Li2SnTe2S(100) (#36)
functional: ML-r2SCAN
ionization potential: 5.6 eV

amorphous Ta46Ge38Hf8Se8 oxide
functional: ML-r2SCAN+rVV10
remark: a learned potential made the glass
density: 6.0 g/cm³

Hf (P6/mmm), dilute Mn solute
functional: ML-r2SCAN
heat of solution from its element: 0.5 eV

In (I4/mmm), dilute S solute
functional: ML-r2SCAN
heat of solution from its element: 0.1 eV

monoclinic HfZrO4 (001) [ferroelectric hafnia (100)] on cubic CuI (100), fit 2
functional: ML-r2SCAN+rVV10 with HSE06 band edges
valence offset (film less substrate): -3.7 eV

Cu (111)/tetragonal zirconia-structured ZrO2 (001) interface
functional: ML-r2SCAN+rVV10 with HSE06 band edges
electron barrier: 1.2 eV

trigonal Sm2O2S (01-11) on orthorhombic ScAlN2 (110) [wurtzite (10-10)]
functional: ML-r2SCAN+rVV10 with HSE06 band edges
remark: 4f levels left out
valence offset (film less substrate): -0.4 eV

CuRh5S8 (F-43m)
functional: ML-r2SCAN
bulk modulus: 122 GPa

Sr6La3Sc2GaO15 (#6)
functional: ML-r2SCAN
shear modulus: 57 GPa

amorphous In53Sn28Ga19 oxide
functional: ML-r2SCAN+rVV10
remark: a learned potential made the glass
Young's modulus: 115 GPa

amorphous aluminum zirconium titanium oxide (Zr/(Al+Zr+Ti) = 0.36, Ti/(Al+Zr+Ti) = 0.1)
functional: ML-r2SCAN
remark: a learned potential made the glass
static dielectric constant: 15

ordered Mg2Cu3Te2.5Se5S2.5 (#2)
functional: ML-r2SCAN+rVV10
hole mass: 1.5 m_e